Estimated by a model fitted to DFT

Co (111) (Fm-3m) on Fe4N (111) (Pm-3m) by ML-r2SCAN+rVV10 => work per unit area to separate the interface into two free surfaces 5.14 J/m^2
TaSb2 (20-1) (C2/m) on BaPd (010) (Cmcm) by ML-r2SCAN+rVV10 => work per unit area to separate the interface into two free surfaces 1.31 J/m^2
YRh2 (100) (Fd-3m) on ZnS (100) (F-43m) by ML-r2SCAN+rVV10 (remark: this method failed a lab check: work of separation) => work per unit area to separate the interface into two free surfaces 2.87 J/m^2
Li (110) (Im-3m) on Pd3Sn (110) (Pm-3m) by ML-r2SCAN+rVV10 => work per unit area to separate the interface into two free surfaces 2.74 J/m^2
CoPt (001) (P4/mmm) on BaTiF6 (01-12) (R-3m) by ML-r2SCAN+rVV10 (remark: this method failed a lab check: work of separation) => work per unit area to separate the interface into two free surfaces 0.5 J/m^2
Pm-3n Mo3Si(100) on R-3c Fe2O3(10-11) by ML-r2SCAN+rVV10 (remark: this method failed a lab check: work of separation) => work per unit area to separate the interface into two free surfaces 3.15 J/m^2
ZrNi3 (0001) (P6_3/mmc) on ZnTiO3 (0001) (R-3) by ML-r2SCAN+rVV10 (remark: this method failed a lab check: work of separation) => work per unit area to separate the interface into two free surfaces 2.71 J/m^2
ZrO2 (110) (Pca2_1) on Bi12GeO20 (110) (I23) by ML-r2SCAN+rVV10 => work per unit area to separate the interface into two free surfaces 1.6 J/m^2
Tb (10-10) (P6_3/mmc) on KAlF4 (001) (P4/mbm) by ML-r2SCAN+rVV10 (remark: this method failed a lab check: work of separation) => work per unit area to separate the interface into two free surfaces 0.37 J/m^2
ThSe (100) (Fm-3m) on Co2FeAl (100) (Fm-3m) by ML-r2SCAN+rVV10 => work per unit area to separate the interface into two free surfaces 3.44 J/m^2
TiAl(101) on Ni2B(112) (CuAl2 structure) by ML-r2SCAN+rVV10 (remark: this method has passed no lab check, and failed one on pairs that react) => reversible work per unit area to separate the interface into two free surfaces 4.41 J/m^2
FeAl3Si2 (001) (Pbcn) on TiB (001) (Pnma) by ML-r2SCAN+rVV10 => work per unit area to separate the interface into two free surfaces 4.14 J/m^2
TaSi2 (0001) (P6_422) on KInTe2 (100) (I4/mcm) by ML-r2SCAN+rVV10 (remark: this method failed a lab check: work of separation) => work per unit area to separate the interface into two free surfaces 1.2 J/m^2
C (100) (Fd-3m) on K2PtCl4 (001) (P4/mmm) by ML-r2SCAN+rVV10 => work per unit area to separate the interface into two free surfaces 0.29 J/m^2
PtSb (10-10) (P6_3/mmc) on YB2 (11-20) (P6/mmm) by ML-r2SCAN+rVV10 => work per unit area to separate the interface into two free surfaces 2.02 J/m^2
C2/c SrGa4O7(001) on P213 RuSi(110) by ML-r2SCAN+rVV10 => work per unit area to separate the interface into two free surfaces 1.54 J/m^2